{"compound": "Bi(0001) on Ta2C(01−11) (anti-CdI2 structure)", "method": "ML-r²SCAN+rVV10", "metal–substrate distance [Å]": 2.39}
{"compound": "In2Ir2CaBa", "space_group": "No. 99", "method": "ML-r²SCAN+rVV10", "reflectance dip wavelength [nm]": 474}
{"compound": "Ni2CaLi2O8", "space_group": "No. 111", "system": "neutral vacancy on the nickel sublattice (V_{Ni}), at the Ni-rich extreme", "method": "ML-r²SCAN+U", "change in net magnetic moment [Bohr magnetons]": 1.00}
{"compound": "NaCa2BiCl8", "space_group": "P2/m", "method": "ML-r²SCAN+rVV10 shifted to the HSE06 gap", "α_direct at λ = 589 nm [per μm]": 0.0}
{"compound": "W3SnCs2O12", "space_group": "No. 5", "method": "ML-r²SCAN", "SOC-corrected cohesive energy [eV/atom]": 5.75}
{"compound": "AlFeB12Rh17", "space_group": "No. 26", "method": "ML-r²SCAN", "stiffness coefficient c33 [GPa]": 401}
{"compound": "SrSm2InIr2", "space_group": "Immm", "method": "ML-r²SCAN", "stiffness coefficient c11 [GPa]": 124}
{"compound": "RuAl(110) on Si-ended V3Si(111) (A15 structure)", "method": "ML-r²SCAN+rVV10", "remark": "this method failed a lab check", "contact angle θ [°]": 56}
{"compound": "Cu4Sr2AsSb3", "space_group": "No. 115", "method": "ML-r²SCAN", "B [GPa]": 72}
{"compound": "Co15IrTi56", "space_group": "P-31m", "method": "ML-r²SCAN", "magnitude of the spin polarization at the Fermi level [%]": 1.1}
{"compound": "HfMgF6", "space_group": "No. 14", "method": "ML-r²SCAN", "B [GPa]": 27}
{"compound": "NbNa3O4", "space_group": "No. 13", "method": "ML-r²SCAN with spin–orbit coupling", "k-linear spin-splitting coefficient of the valence band [eV Å]": 0.0000}